Estimated by a model fitted to DFT

wurtzite AlN (P6₃mc), arsenic-potassium pair (As_Al–Kᵢ); ML-HSE06 hybrid DFT; pairing energy for neutral pair from neutral constituents (energy released on pairing): 1.77 eV
wurtzite GaN, indium-vacancy pair (InGa–VN); surrogate HSE06 hybrid DFT; pairing energy for (In_Ga-V_N)²⁺ from In_Ga⁰ + V_N²⁺ (energy released on pairing): 0.39 eV
alpha-Al₂O₃, antimony-copper pair (Sb_Al–Cuᵢ); estimated HSE06 hybrid DFT; pairing energy for neutral pair from neutral constituents (energy released on pairing): 2.02 eV
4H-SiC (P63mc), Sn on Si's site next to interstitial C; estimated HSE06 hybrid DFT; pairing energy for (Sn_Si-Cᵢ)⁻ from Sn_Si⁰ + Cᵢ⁻ (energy released on pairing): 0.02 eV
InGaZnO₄ (P2/m), barium-sodium pair (Ba_In–Naᵢ), alloy with ordered site occupancy; ML-predicted HSE06 hybrid DFT; pairing energy for neutral pair from neutral constituents (energy released on pairing): 2.75 eV
monoclinic HfO2 (P21/c), K on Hf's site next to Nb on Hf's site; ML-HSE06 hybrid DFT; pairing energy for Fermi energy at mid-gap (energy released on pairing): 1.04 eV
monoclinic ZrO₂, Bᵢ migration, +1 charge state; estimated r2SCAN meta-GGA; migration barrier: 1.23 eV
wurtzite BeO, Baᵢ migration, +2 charge state; ML-predicted r2SCAN meta-GGA; migration barrier: 1.95 eV